Compound, Functional, Shortest interatomic distance across the interface [angstrom]
cubic RhSi(100) grown on tetragonal SrZnF₄(001), ML-r²SCAN+rVV10, 1.85
cubic YNi₂(100) grown on hexagonal CdSe(10-10), ML-r²SCAN+rVV10, 2.42
Fm-3m TiC(100) on P42/mnm IrO2(110), ML-r²SCAN+rVV10, 1.84
Fm-3m SrSe(100) on Fdd2 Au2O3(010), ML-r²SCAN+rVV10, 2.30
tetragonal Ti₂N(111) grown on tetragonal Ba₂SnO₄(001), ML-r²SCAN+rVV10, 1.92
trigonal CaMg₂Bi₂(10-11) grown on monoclinic ScAl₃N₄(010) [wurtzite (11-20)], ML-r²SCAN+rVV10, 2.02
cubic SnTe(111) grown on monoclinic Ga₂O₃(100), ML-r²SCAN+rVV10, 2.87
hexagonal Nb₂AlC(0001) grown on cubic K(110), ML-r²SCAN+rVV10, 3.35
"hexagonal CaIn₂P₂(0001) grown on cubic RuAl(100), lattice match 2", ML-r²SCAN+rVV10, 2.50
cubic TiN(100) grown on orthorhombic Rb₂S₃(110), ML-r²SCAN+rVV10, 2.55
F-43m ZnTe(110) on 4H SiC(10-10), ML-r²SCAN+rVV10, 2.00
"hexagonal Sc₅Ge₃(0001) grown on cubic ZnS(111)B, lattice match 4", ML-r²SCAN+rVV10, 2.43
trigonal Ag₂BaS₂(0001) grown on trigonal AgScSe₂(10-10), ML-r²SCAN+rVV10, 2.51
cubic LiCl(100) grown on cubic TiN(100), ML-r²SCAN+rVV10, 2.22
P63/mmc Ti2InN(0001) on Pnma SrTa2O6(100), ML-r²SCAN+rVV10, 1.98
tetragonal AgGaSe₂(101) grown on SnSe(010) [Cmcm], ML-r²SCAN+rVV10, 2.65